Within ML-r2SCAN+rVV10, 35.6B2O3–51.9SiO2–12.6Al2O3 glass (mol%) (remark: a learned potential made the glass) is found to have a ⟨CN_cation⟩ of 3.53.
Interstitial S in Sc2S3 [C2/m] (in the growth that favours it most) was studied in ML-r2SCAN with HSE06 band edges (remark: further charges may be stable), where its defect formation energy ΔHD,q (q = +2, EF = EV) equals 0.95 eV.
Ag2MnGeS4 [#121] was studied in ML-r2SCAN+rVV10, where its asymptotic Curie temperature equals -20 K.
Within ML-r2SCAN shifted to the HSE06 gap, Sr5O(VO4)3 [#176] is found to have a refractive index for 589 nm light polarised parallel to the c-axis of 1.87.
Within ML-r2SCAN+rVV10 shifted to the HSE06 gap, Sn2GeO4 [#13] is found to have a constringence of 12.5.
Nb2P2Pb3I3O8 [#2] was studied in ML-r²SCAN, where its elastic stiffness C12 equals 21 GPa.
Within ML-r²SCAN, Sc14TiMn2Co4 [#65] is found to have an interband ε2 at 2 eV of 18.5.
Hf3Ni12Ga [P4/mmm] was studied in ML-r²SCAN, where its DFT+SOC formation energy equals -0.44 eV per atom.
Within ML-r²SCAN, Ba3SrFe2H12 [#12] (at 300 K) is found to have a median phonon lifetime (heat-carrying modes) of 17.1 ps.
Within ML-r²SCAN, ScAlTeO6 [#1] is found to have an αe of 2.14.
Within ML-r²SCAN, TaNb2Sb [#129] is found to have a net magnetization of 0.000 Bohr magnetons per atom.
Within ML-r2SCAN with HSE06 band edges, the Bi_{i} defect in BiAgO2 [#14] (in the growth that favours it most) (remark: further charges may be stable) is found to have a defect formation energy ΔHD,q (q = +2, EF = EV) of 1.11 eV.
NaThAl2ZnN5 [#9] (at 300 K) was studied in ML-r²SCAN, where its κ_lat equals 5.8 W/m-K.
NaK3Pa4O12 [Im-3] was studied in ML-r²SCAN, where its predicted direct band gap with SOC equals 3.13 eV.
Within ML-r²SCAN, Sr3La2Al4Zn9Cr2 [#139] is found to have a shear sound velocity of 2.65 km s⁻¹.
RbFe2Cl6 [#5] was studied in ML-r2SCAN+U+rVV10, where its energy separation to the next valence band of the same spin equals 0.683 eV.